Values estimated by a neural network for materials that may not exist

N2POF13 (P21/c), neutral N vacancy, N-rich by ML-r2SCAN+rVV10 → E_f 4.76 eV
Al4IrY2Ge2 (I4/mmm), (100) facet by an ML model of the study of adsorption in HSE06+D4 (starting from r2SCAN+rVV10's structures) → ΔE_O* (HSE06+D4) -2.42 eV
Mn15Fr3Si6O40 (P-1), 300 K by ML-r2SCAN+U → lattice thermal conductivity κ_l in the absence of isotopic disorder 3.7 W m⁻¹ K⁻¹
MgAgF6 (P-1) by ML-r2SCAN+U (remark: without LO-TO splitting) → highest optical phonon frequency at Γ 597 cm^-1
P-3m1 PtSe2(0001) on P63mc AlN(0001)A by ML-r2SCAN+rVV10 (remark: this method failed a lab check) → work of separation per unit area 0.91 J/m^2
RhAl2As (F-43m), (111) facet by ML-RPBE → RPBE ΔE_ads(*C) 3.44 eV
LaAg3P2S8 (C2/c), Mg on La's site, in the growth that favours it most by ML-r2SCAN+rVV10 with HSE06 band edges (remark: further charges may be stable) → E_form (E_F at midgap) 0.37 eV
LaZn3As3 (C2/m), (10-1) surface by an ML model of the study of adsorption in HSE06 (starting from r2SCAN+rVV10's structures) → S adsorption energy (HSE06) -0.20 eV
PdSn/InAlAs2 (001) contact by ML-r²SCAN → energy per unit interface area 0.84 J/m^2
P-3m1 Ag2F(10-10) on P-3m1 SrZn2P2(0001) by ML-r2SCAN+rVV10 (remark: this method failed a lab check) → work of separation per unit area 1.47 J/m^2
amorphous Sm0.8Ga0.2N1.9 on GaN by ML-r2SCAN with hybrid band edges (remark: a learned potential made the glass; this method failed a lab check; 4f levels left out) → CBO (barrier for electrons) 0.22 eV
HfTi2B4 (Immm) by ML-r²SCAN → bulk modulus 235 GPa
YIn/Cd2SeTe (001) contact by ML-r²SCAN → energy per unit interface area -1.34 J/m^2
VC (vanadium(IV) carbide) (Fm-3m) by ML-r²SCAN → bulk resistivity at room temperature 35.3 uOhm cm
CaH2 (calcium dihydride) (Pnma), substitutional iron on the calcium site (FeCa), in the growth environment that most promotes this defect by ML-r2SCAN with HSE06 band edges (remark: further charges may be stable) → E_form (E_F at midgap) 3.10 eV
Fe3NaSeF13 (Aem2) by ML-HSE06 → estimated bandgap energy 2.84 eV
Ti5Si3/Cd2SeTe (110) contact by ML-r²SCAN → energy per unit interface area 0.66 J/m^2
interface of BiScO3 with PbZr0.75Sn0.25O3, pseudomorphic on AgNbO3(001) by an ML model of a dielectric-dependent hybrid+SOC (remark: this method failed a lab check) → conduction band offset ΔE_c (positive if lower in BiScO3) -0.46 eV
Fm-3m BaF2(111) on P-3m1 MgI2(0001) by ML-r2SCAN+rVV10 (remark: this method failed a lab check) → work of separation per unit area 0.21 J/m^2
amorphous Si70Sc25Mg5 oxide by ML-r²SCAN (remark: a learned potential made the glass) → formation energy per atom -3.08 eV per atom
non-crystalline SiAlYON (24.7 at.% Si, 10.6 at.% Al, 2.7 at.% Y, 47.8 at.% O and 14.3 at.% N) by ML-r²SCAN (remark: a learned potential made the glass) → DC dielectric constant 6.99
Ba0.5Pb0.5ZrO3/CaTiO3 on Ba0.5Pb0.5ZrO3(001) by an ML model of a dielectric-dependent hybrid+SOC (remark: this method failed a lab check) → conduction band offset ΔE_c (positive if lower in Ba0.5Pb0.5ZrO3) -1.30 eV
GeSe (100) (Pnma) covered by Ag (110) (Fm-3m) by ML-r2SCAN+rVV10 (remark: this method failed a lab check) → work of separation per unit area 0.97 J/m^2
NpCaNa2F8 (I-4m2), neutral fluorine monovacancy (VF), F-rich limit by ML-r2SCAN+U → E_f 4.89 eV